We used a machine-learned model to estimate what the named method would give for every value below; these are not calculations or measurements. Some random noise has been added.

The predicted complex binding energy (sum of the two neutral formation energies minus that of the neutral pair) for the Ti interstitial paired with the Mn_i defect at nearest-neighbour distance in C (Fd-3m), using ML-estimated HSE06, is about 5.4 eV.
The neutral-pair binding energy that ML-estimated HSE06 assigns to the first-neighbour pair formed by N on the C sublattice and S substituting for C in SiC (P63mc) is 1.6 eV.
The table lists the ML-estimated HSE06 pair binding energy (energy of the isolated neutral defects minus that of the neutral pair) for the Hf_Mo substitutional defect and Te on the S sublattice in adjacent positions in the monolayer MoS2 lattice as about 0.1 eV.
Next is a single B interstitial as a nearest neighbour of a single Sc atom replacing Ge in quartz-type GeO2 (remark: all defects neutral), where ML-estimated HSE06 puts the pairwise binding energy at 5.8 eV.
The table lists the ML-estimated HSE06 defect-defect binding energy for Ni on the Si sublattice paired with a single S atom replacing C at nearest-neighbour distance in 4H-SiC (remark: all defects neutral) as 4.4 eV.
Modelling a vacancy on the O sublattice next to F at a site normally held by O in fluorite CeO2 (remark: all defects neutral) with ML-estimated HSE06, one finds that the binding energy is -0.1 eV.
For the defect-pair binding energy (all species neutral, positive for attraction) of the first-neighbour pair formed by Ta on the W sublattice and the S-on-Se substitution in bulk 2H-WSe2, ML-estimated HSE06 yields about 0.18 eV.
The neutral complex binding energy obtained with ML-estimated HSE06 for Sb on the O sublattice and one F atom in an interstitial position on neighbouring sites in rutile TiO2 is about 2.8 eV.
If you need the defect binding energy (pair and separate parts all uncharged, positive means bound) for Mn on the Al sublattice as a nearest neighbour of the As vacancy in AlAs (F-43m), ML-estimated HSE06 gives about 0.51 eV.
At the ML-estimated HSE06 level, the defect-pair binding energy for a pair of adjacent defects in monolayer MoTe2 comprising a single Ti adatom and substitutional Al on the Te site (remark: all defects neutral) is 1.29 eV.
For reference, the ML-estimated HSE06 pair binding energy (energy of the isolated neutral defects minus that of the neutral pair) for substitutional vanadium on the Ga site in the first coordination shell of F at a site normally held by N in wurtzite GaN is about 0.6 eV.
Based on ML-estimated HSE06, the pair binding strength (energy by which the neutral pair lies below its separate neutral constituents) for Se at a site normally held by C as a nearest neighbour of Y occupying one C site in diamond is estimated at 4.83 eV.
Estimated binding energy (separated minus paired, all defects neutral) for one Ag atom in an interstitial position with the Co_Y substitutional defect as its nearest neighbour in bixbyite Y2O3 (ML-estimated HSE06): 2.2 eV.
What does ML-estimated HSE06 give for the neutral-pair binding energy of the Zn interstitial immediately neighbouring the V_Mg defect in MgO? 10.8 eV.
